A fitted model's guesses for real and hypothetical materials (not simulated directly).

Compound & Space group & Method & Remark & Result \\
\hline
Sr9V4Sb2O24 & P-3m1 & ML-DFT (r2SCAN) & - & shear modulus 44.8 GPa \\
monoclinic Co₂CuSe₄ & C2/m & ML-DFT (r2SCAN) & - & predicted band gap 0.00 eV \\
monoclinic Ga₂Y₄O(010) surface & P2₁/m & ML-DFT (r2SCAN) & - & surface energy 1.06 J/m² \\
cubic MnCd₃S₄ & P-43m & ML-r2SCAN+rVV10 & without LO-TO splitting & highest zone-center phonon 300 cm⁻¹ \\